Estimated by a model fitted to DFT

{"compound": "monoclinic HfO2", "system": "Na on Hf's site next to interstitial Hf", "method": "estimated HSE06", "binding energy for Na_Hf(-3) + Hf_i(+4) → Na_Hf–Hf_i(+1) [eV]": 4.05}
{"compound": "monoclinic ZrO2", "system": "nearest-neighbor pair of Te substituting for O and a N atom occupying an O site", "method": "surrogate HSE06", "binding energy (positive if they attract) (N_O(-1) + Te_O(+2) → N_O–Te_O(+1)) [eV]": 1.79}
{"compound": "bulk 2H-WS2", "system": "F on the S sublattice and Cd substituting for W on neighbouring sites", "method": "surrogate HSE06", "binding energy associated with Cd_W(-2) + F_S(+1) → Cd_W–F_S(-1) [eV]": 2.06}
{"compound": "zircon, ZrSiO4", "system": "substitutional Y on the Si site directly beside a single In atom replacing Si", "method": "surrogate HSE06", "binding energy when E_F lies at mid-gap [eV]": -0.33}
{"compound": "bixbyite In2O3", "system": "complex of Be substituting for In and Re substituting for In at nearest-neighbour separation", "method": "ML-predicted HSE06", "equilibrium binding energy at the host's own trapped hole's level [eV]": 0.08}
{"compound": "Hf0.5Zr0.5O2 in hafnia's polar orthorhombic form, with Hf and Zr in alternate (001) planes", "system": "nearest-neighbour pair of substitutional La on the Hf site and one Ga atom in place of a host Hf atom", "method": "ML-predicted HSE06", "pair binding energy at total charge +2 [eV]": 1.06}
{"compound": "α-quartz SiO2", "system": "Mg_Si-Cu_i pair", "method": "ML-estimated HSE06", "binding energy for Mg_Si(0) + Cu_i(+2) → Mg_Si–Cu_i(+2) [eV]": 1.98}
{"compound": "rutile GeO2", "system": "Al_Ge substitution next to substitutional In on the Ge sublattice", "method": "ML-estimated HSE06", "complex binding energy for total charge 0 [eV]": 0.67}
{"compound": "molybdenite (MoS2)", "space_group": "P63/mmc", "system": "Re on Mo's site next to Ta on Mo's site", "method": "surrogate HSE06", "energy released by the reaction Re_Mo(0) + Ta_Mo(-1) → Re_Mo–Ta_Mo(-1) [eV]": -0.06}
{"compound": "hexagonal La2O3", "system": "In on La's site next to N on O's site", "method": "ML-predicted HSE06", "fixed-charge binding energy for In_La(0) + N_O(+2) → In_La–N_O(+2) [eV]": 0.82}
{"compound": "β-Ga2O3", "space_group": "C2/m", "system": "Ag-on-Ga substitution as a nearest neighbour of the Y_Ga substitutional defect", "method": "ML-predicted HSE06", "pair binding energy for a Fermi level at the host's own trapped hole's level [eV]": 0.1}
{"compound": "α-SnO", "space_group": "P4/nmm", "system": "nearest-neighbor pair of a chromium interstitial and gallium replacing a tin atom", "method": "surrogate HSE06", "binding energy with the Fermi level at the conduction band's bottom [eV]": 0.85}